Estimated by a model fitted to DFT

* Li (110) covered by Al (110): estimated r²SCAN+rVV10 work of separation 1.6 J/m²
* Nb₂Se (001) covered by NiS (022̄1): estimated r²SCAN+rVV10 work of separation 1.3 J/m²
* SrO (100) covered by tetragonal GeO₂ (100): estimated r²SCAN+rVV10 work of separation 0.7 J/m²
* NbSe₂ (0001) covered by Pt₆Si₅ (001): estimated r²SCAN+rVV10 work of separation 1.7 J/m²
* Ag₃AsS₄ (010) covered by Ag₂ZnSiS₄ (010): estimated r²SCAN+rVV10 work of separation 0.7 J/m²
* BAs (110) covered by NbB (111): estimated r²SCAN+rVV10 (remark: this method failed a lab check: work of separation) work of separation 2.7 J/m²
* Mg₂SiO₄ (100) covered by NdRhO₃ (011): estimated r²SCAN+rVV10 work of separation 2.1 J/m²
* NbIr₃ (110) covered by NbSi₂ (101̄0): estimated r²SCAN+rVV10 work of separation 5.6 J/m²